Machine-learning estimates, not calculations

When a film of Fm-3m Ca(111) on Cmcm ZrTe5(010) is calculated with ML-r2SCAN+rVV10, the work of separation W_sep is 1.94 J/m^2.
When a film of Im-3m Cs(100) on Fm-3m ThN(111) is calculated with ML-r2SCAN+rVV10, the work of separation W_sep is 0.86 J/m^2.
We ran ML-r2SCAN+rVV10 on a film of P-3m1 SrZn2As2(10-11) on P4mm BaTiO3(100) and found that its work of separation W_sep is 1.19 J/m^2.
We ran ML-r2SCAN+rVV10 on a film of R-3m PtCoO2(0001) on P4/nmm TmOI(001) (remark: this method failed a lab check: work of separation) and found that its work of separation W_sep is 1.37 J/m^2.
We ran ML-r2SCAN+rVV10 on a film of Fd-3m MgAl2O4(100) on P-42m AgIn5Se8(001) and found that its work of separation W_sep is 0.61 J/m^2.
We ran ML-r2SCAN+rVV10 on Fm-3m Rb2SnCl6(100) on P42/ncm AuI(001) and found that its work of separation W_sep is 0.16 J/m^2.
When a film of Im-3m W(100) on P4/mmm BaNb7O9(001) is calculated with ML-r2SCAN+rVV10, the work of separation W_sep is 2.5 J/m^2.
When a film of P63/mmc Tm(0001) on F-43m ZnTe(100) is calculated with ML-r2SCAN+rVV10 (remark: this method failed a lab check: work of separation), the work of separation W_sep is 2.02 J/m^2.
We ran ML-r2SCAN+rVV10 on a film of Cmcm NiB(010) on P63mc CdBr2(0001) [4H polytype] (remark: this method failed a lab check: work of separation) and found that its work of separation W_sep is 0.3 J/m^2.
We ran ML-r2SCAN+rVV10 on P63/mmc Ti2AlN(0001) on Pnma MgB4(100) (remark: this method failed a lab check: work of separation) and found that its work of separation W_sep is 3.62 J/m^2.
When a film of R-3c Al2O3(01-12) on C2/m MgV2O6(001) is calculated with ML-r2SCAN+rVV10, the work of separation W_sep is 1.7 J/m^2.
We ran ML-r2SCAN+rVV10 on a film of P42/mnm SnO2(101) on P42/mnm TiO2(101) and found that its work of separation W_sep is 3.22 J/m^2.
We ran ML-r2SCAN+rVV10 on a film of Pm-3m TiRu(100) on R-3m CaGa2As2(11-20) (remark: this method failed a lab check: work of separation) and found that its work of separation W_sep is 3.27 J/m^2.
When a film of Cmcm TaB(001) on P-4m2 InGaSb2(100) [zincblende (110)] is calculated with ML-r2SCAN+rVV10 (remark: this method failed a lab check: work of separation), the work of separation W_sep is 2.07 J/m^2.
We ran ML-r2SCAN+rVV10 on a film of Fm-3m ZrB12(110) on Im-3m V(110) and found that its work of separation W_sep is 5.98 J/m^2.
When a film of R-3m NaRhO2(0001) on I-42d CuInS2(101) is calculated with ML-r2SCAN+rVV10, the work of separation W_sep is 0.77 J/m^2.
We ran ML-r2SCAN+rVV10 on a film of Fd-3m HfMo2(100) on Fm-3m CaO(100) (remark: this method failed a lab check: work of separation) and found that its work of separation W_sep is 1.49 J/m^2.
We ran ML-r2SCAN+rVV10 on P-6m2 ZrTe(10-10) on R-3m YOF(0001) (remark: this method failed a lab check: work of separation) and found that its work of separation W_sep is 0.26 J/m^2.
When Fm-3m HgF2(111) on R-3c PrAlO3(0001) is calculated with ML-r2SCAN+rVV10, the work of separation W_sep is 2 J/m^2.
We ran ML-r2SCAN+rVV10 on the CuZn(110)/Bi2O3(−101) interface (remark: this method failed a lab check: a work of adhesion's change between two substrates) and found that its work of separation W_sep is 0.82 J/m^2.
When Pm-3m LaB6(111) on Pm-3m PrB6(111) is calculated with ML-r2SCAN+rVV10, the work of separation W_sep is 2.91 J/m^2.
We ran ML-r2SCAN+rVV10 on a film of I4/mcm CuAl2(101) on I41md TaP(101) and found that its work of separation W_sep is 2.58 J/m^2.
We ran ML-r2SCAN+rVV10 on P-31c Ti6O(0001) on P4/mmm TiAl(001) and found that its work of separation W_sep is 4.42 J/m^2.
When a film of P42/mnm Ti2N(110) on R-3m RbSmS2(0001) is calculated with ML-r2SCAN+rVV10 (remark: this method failed a lab check: work of separation), the work of separation W_sep is 1.35 J/m^2.
When a film of Pm-3m HfRu(110) on P63/mmc TaS2(0001) is calculated with ML-r2SCAN+rVV10, the work of separation W_sep is 2.51 J/m^2.
We ran ML-r2SCAN+rVV10 on a film of Fd-3m LaNi2(110) on Pm-3n V3Sb(100) and found that its work of separation W_sep is 3.11 J/m^2.
We ran ML-r2SCAN+rVV10 on Mo(110) on ThO2(110) (fluorite structure) (remark: this method failed a lab check: a work of adhesion's change between two substrates) and found that its work of separation W_sep is 1.36 J/m^2.
When a film of Pm-3m CuAu3(100) on Pnma NiSi(001) is calculated with ML-r2SCAN+rVV10, the work of separation W_sep is 2.91 J/m^2.
When a film of P42/mnm CrO2(110) on I-42d AgGaSe2(101) is calculated with ML-r2SCAN+rVV10 (remark: this method failed a lab check: work of separation), the work of separation W_sep is 1.07 J/m^2.
When a film of I4/mcm CuAl2(110) on R-3m Cs2O(10-14) is calculated with ML-r2SCAN+rVV10 (remark: this method failed a lab check: work of separation), the work of separation W_sep is 1.31 J/m^2.
We ran ML-r2SCAN+rVV10 on a film of Pbcn AlTaO4(010) on R-3m RbHoO2(10-11) and found that its work of separation W_sep is 0.69 J/m^2.
We ran ML-r2SCAN+rVV10 on a film of P-6m2 ZrTe(10-10) on Pm-3m SrTiO3(100) (remark: this method failed a lab check: work of separation) and found that its work of separation W_sep is 0.51 J/m^2.